Approximate values: calculated results with some random noise added.

The (2+/0) CTL below the CBM obtained with approximate HSE for a sulfur divacancy (V_S–V_S) in sphalerite (ZnS) is about 1.9 eV.
For migration of the Cl_S–V_S pair in cubic ZnS (F4̄3m, zinc-blende, triply positive) (remark: The guest and the vacancy have formal charges of one sign, so they may repel, and be kept together only by the definition), the peak energy of the highest guest-atom jump expected from approximate r²SCAN is about 0.9 eV.
The predicted diffusion activation energy for migration of the Cu_Ti–V_Ti pair in hexagonal Ti (P6₃/mmc, hcp), using approximate r²SCAN, is about 3.1 eV.
At the approximate HSE level, the pairing energy for Fermi energy at the conduction band edge (energy released on pairing) for a Hf–Ga defect pair (Hf_Zr–Ga_Zr) in baddeleyite (ZrO₂) is about 0.04 eV.
The approximate PBE0 value of the (3+/2+) CTL above the VBM for Si on Hf's site next to Ta on Hf's site in HfO2 (Pca21) (remark: the host may rearrange around Si_Hf–Ta_Hf(+3)) is about 0.18 eV.
For reference, the approximate HSE migration energy barrier along the [0 1 0] direction for migration of the Pd interstitial in monoclinic Ga₂O₃ (C2/m, β-phase, doubly positive) is about 1.05 eV.
With the approximate HSE functional, the E_mig for 3D diffusion for migration of the O interstitial in cubic BAs (F4̄3m, zinc-blende, net charge 0) works out to about 2.2 eV.
For reference, the approximate r²SCAN segregation energy E_seg from the GaSb interior for the C-on-Sb substitutional defect at the interface of InAs on (001)-oriented GaSb (1.33×10¹⁴ atoms/cm²) is about -0.1 eV.
In the approximate HSE description of aluminum occupying the silicon site at the interface of GaP grown on (001)-oriented silicon (1.69×10¹⁴ atoms/cm²), the segregation energy relative to bulk silicon is about -1.1 eV.
As for PbZrO₃/PbZr₀.₅Ti₀.₅O₃ on PbZr₀.₅Ti₀.₅O₃(001), the hole barrier from the first layer into the second layer with approximate dielectric-dependent hybrid + spin-orbit coupling comes out at 0.03 eV.
The value we adopt for the approximate HSE pairing energy for (Be_B–V_B)²⁻ formed from Be_B⁻ + V_B⁻ (energy released on pairing) of Be on B's site next to a vacancy of B in cubic BAs (F-43m) is -0.02 eV.
The segregation energy relative to bulk silicon obtained with approximate r²SCAN for a substitutional In impurity (Ge or Si site) at the Si₀.₅Ge₀.₅-on-Si(001) interface (0.84×10¹⁴ atoms/cm²) (remark: the alloy is an ordered stand-in) is about -0.19 eV.
